Output of a DFT surrogate for materials that may not exist (not simulated directly)

## Al0.66La0.18Si0.16O1.58 glass
ML-r2SCAN with HSE06's shift results
remark: a learned potential made the glass; this method failed a lab check
predicted Tauc gap energy E_T: 6.40 eV

## rhombohedral Cs2LiRh3F12 (11-23) (R-3m), from the bulk band edges
ML-r2SCAN meta-GGA results
ionization potential (IP): 6.03 eV

## trigonal Zr5B12Ir5 (0001) (P31m)
ML-r2SCAN meta-GGA results
surface energy per unit area: 1.86 J/m2

## Ta (Im-3m), dilute Ca solute
ML-r2SCAN meta-GGA results
impurity solution energy relative to its pure element: 3.01 eV

## Fddd TiSi2(111) on I41/amd YVO4(110)
ML-r2SCAN+rVV10 with HSE06 band edges results
remark: this method failed a lab check
Φ_Bn: 0.37 eV

## Cd3Rh gate electrode on amorphous SiO2
ML-r2SCAN meta-GGA results
remark: a learned potential made the glass
rigid work of separation: 0.17 J/m2

## amorphous Sr0.5Tb0.5O1.71N0.19 on 4H-SiC
ML-r2SCAN with hybrid band edges results
remark: a learned potential made the glass; this method failed a lab check; 4f levels left out
barrier height for electrons going from the semiconductor to the insulator: -0.11 eV

## tetragonal Li2SrMg2Si2 (P4/nmm)
ML-r2SCAN meta-GGA results
formation energy: -0.38 eV/atom

## monoclinic Sc2Te2S (C2/m)
ML-r2SCAN+rVV10 results
electron effective mass m*: 0.59 m0

## monoclinic CsPO2Se (P2_1/c)
ML-r2SCAN meta-GGA results
predicted bandgap: 4.13 eV

## Ru(0001) on a valentinite-type Sb2O3(100) substrate
ML-r2SCAN+rVV10 with HSE06 band edges results
Φ_Bn: 1.24 eV

## cubic TiN(100)/rhombohedral RbNdSe2(10-14)
ML-r2SCAN+rVV10 with HSE06 band edges results
remark: this method failed a lab check; 4f levels left out
Φ_Bn: 0.42 eV

## Ti2Cr2GaC3 (P63/mmc)
ML-r2SCAN meta-GGA results
incompressibility: 182 GPa

## trigonal CaSrZnBr6 (P-31c)
ML-r2SCAN meta-GGA results
static k value: 7.9

## monoclinic Na3Y6In5Si3Te15 (Cc)
ML-DD-r2SCANH with spin-orbit coupling results
predicted bandgap: 1.03 eV

## monoclinic LaGeBO5 (P2)
ML-HSE06 hybrid DFT results
predicted bandgap: 5.96 eV

## rhombohedral Nb4Mn4Fe9Ni3Ge4 (0001) (R3)
ML-r2SCAN+rVV10 results
surface energy per unit area: 2.41 J/m2

## tetragonal Ge4Ir3Al (P4/nmm)
ML-r2SCAN meta-GGA results
formation energy: -0.35 eV/atom

## hexagonal WMn (10-11) (P6_3/mmc)
ML-r2SCAN meta-GGA results
work function φ: 4.21 eV

## hexagonal Tc(10-11)/tetragonal BaTiO3(100)
ML-r2SCAN+rVV10 with HSE06 band edges results
remark: this method failed a lab check
Φ_Bn: 0.25 eV

## tetragonal W5Si3
ML-r2SCAN meta-GGA results
average linear thermal expansivity at T = 300 K: 6.4 10⁻⁶/K

## L21 Pd2ZrSn
ML-r2SCAN meta-GGA results
shear modulus: 28.5 GPa

## crystalline Zr3BaC4 gate electrode on amorphous Al2O3, with 4.5 interfacial O atoms per nm²
ML-r2SCAN meta-GGA results
remark: a learned potential made the glass; this method failed a lab check
effective work function: 3.47 eV

## aluminum boron lanthanum oxynitride glass (B/(Al+B+La) = 0.29, La/(Al+B+La) = 0.18, N/(N+O) = 0.44)
ML-r2SCAN with HSE06's shift results
remark: a learned potential made the glass; this method failed a lab check
predicted Tauc gap energy E_T: 4.49 eV

## cubic YPd3(100) grown on cubic YSb(100)
ML-r2SCAN+rVV10 results
remark: this method failed a lab check
work of separation: 2.49 J/m2

## 6H SiC(10-10) grown on cubic BaSnO3(110)
ML-r2SCAN+rVV10 results
remark: this method failed a lab check
work of separation: 2.94 J/m2

## Mg2ZrTe3 (C2/m)
ML-HSE06 hybrid DFT results
predicted bandgap: 0.09 eV

## cubic Er2P2O7 (100) (Fd-3m)
ML-r2SCAN meta-GGA results
surface energy per unit area: 0.54 J/m2

## C2/c ZnSiO3(010) on Pm-3m SrZrO3(100)
ML-r2SCAN+rVV10 with HSE06 band edges results
barrier height for holes going from the film to the substrate: -1.29 eV

## rhombohedral MgMnTe2 (R3m)
ML-r2SCAN+rVV10 results
shear modulus: 12.2 GPa

## Ti0.13Si0.04S0.83 glass
ML-r2SCAN with HSE06's shift results
remark: a learned potential made the glass; this method failed a lab check
predicted Tauc gap energy E_T: 1.81 eV

## monoclinic Cr2VN3(SN4) (Cm)
ML-r2SCAN+U results
shear modulus: 60 GPa